# Neural-network predictions for real and hypothetical materials (not calculations)

## I41/a CaMoO4(001) on Fm-3m PbSe(111), fit 2
ML-r2SCAN+rVV10 with HSE06 band edges results
valence band step from PbSe to CaMoO4: -4.38 eV

## MgKF3 (No. 194), missing F atom (v_F)
ML-r2SCAN with HSE06 band edges results
remark: further charges may be stable
acceptor ionization energy (1-/0): 8.53 eV

## UCa3P4 (No. 13), (010)-oriented surface
ML-RPBE results
RPBE adsorption energy of H: -0.03 eV

## Ga3Ca3K3Ge5 (No. 14), (100)-oriented surface, from the bulk band edges
ML-DFT-r2SCAN results
VBM depth below vacuum: 2.48 eV

## Ga2SSe2 (No. 109)
ML-r2SCAN+rVV10 results
effective mass of a hole (m*_h): 1.08 m0

## PbSr3S4 (No. 47)
ML-DFT-r2SCAN results
G-modulus: 33.2 GPa

## La5Mn3 (P63/mcm), (0001) surface
ML-DFT-PBEsol results
work function φ: 2.74 eV

## Cu (111)/Ca-terminated CaZrO3 (010) interface
ML-r2SCAN+rVV10 results
remark: this method failed a lab check
interfacial cleavage energy: 1.03 J m-2